Machine-learning estimates, not calculations

[surrogate r²SCAN+rVV10] film of hexagonal La(0001) on orthorhombic CrB(111): work of separation = 3.14 J/m²
[surrogate r²SCAN+rVV10] film of cubic Pd3Sn(111) on trigonal CaZn2As2(0001) (remark: this method failed a lab check: work of separation): work of separation = 1.45 J/m²
[surrogate r²SCAN+rVV10] film of tetragonal FePd(001) on CsCl-type NdCd(110): work of separation = 2.95 J/m²
[surrogate r²SCAN+rVV10] film of tetragonal Mo5Si3(110) on cubic TbHg(100): work of separation = 3.32 J/m²